BaCa2Zn2 (Cmmm) was studied in ML-r²SCAN, where its hydrostatic bulk modulus equals 21 GPa.

Within ML-r2SCAN+rVV10, orthorhombic ordered Mg<sub>1.5</sub>Cd<sub>1.5</sub>Sb<sub>2</sub> (Cmmm) is found to have a hydrostatic bulk modulus of 45 GPa.

hexagonal Pt<sub>3</sub>Si (P6<sub>3</sub>22) was studied in ML-r²SCAN, where its hydrostatic bulk modulus equals 230 GPa.

monoclinic La<sub>3</sub>Pd<sub>4</sub>Ag<sub>7</sub> (C2/m) was studied in ML-r²SCAN, where its hydrostatic bulk modulus equals 89 GPa.

Within ML-r²SCAN, tetragonal Y<sub>4</sub>BO<sub>2</sub>N (I4/mmm) is found to have a hydrostatic bulk modulus of 135 GPa.

monoclinic Sr<sub>3</sub>In<sub>2</sub> (C2/c) was studied in ML-r²SCAN, where its hydrostatic bulk modulus equals 25 GPa.

Within ML-r²SCAN, Zr3Ga3Pd2 (Pnma) is found to have a hydrostatic bulk modulus of 137 GPa.

rhombohedral MnRh<sub>4</sub>Ge<sub>2</sub> (R-3m) was studied in ML-r²SCAN, where its hydrostatic bulk modulus equals 198 GPa.